Output of a DFT surrogate for possibly hypothetical materials.

ML-r2SCAN+rVV10 run on amorphous Ti0.37Al0.35La0.28O1.685 (remark: a learned potential made the glass) finished: Young's modulus E = 107 GPa
ML-r2SCAN+rVV10 run on amorphous In66As19Ga15 oxide (remark: a learned potential made the glass) finished: Young's modulus E = 100 GPa
ML-r2SCAN+rVV10 run on amorphous Al71Ni20Nb9 oxide (remark: a learned potential made the glass) finished: Young's modulus E = 145 GPa
ML-r2SCAN+rVV10 run on amorphous Ge82Si18 oxide (remark: a learned potential made the glass) finished: Young's modulus E = 46.6 GPa
ML-r2SCAN+rVV10 run on amorphous Si0.49Y0.27Al0.24O1.745 (remark: a learned potential made the glass) finished: Young's modulus E = 92 GPa
ML-r2SCAN+rVV10 run on amorphous Al0.6Si0.4OxNy (N/(N+O) = 0.12) (remark: a learned potential made the glass) finished: Young's modulus E = 130 GPa
ML-r2SCAN+rVV10 run on amorphous B6Co35Fe29H30 (mass density 2.419 g cm⁻³) (remark: a learned potential made the glass) finished: Young's modulus E = 212 GPa
ML-r2SCAN+rVV10 run on amorphous Al0.83B0.17OxNy (N/(N+O) = 0.43) (remark: a learned potential made the glass) finished: Young's modulus E = 181 GPa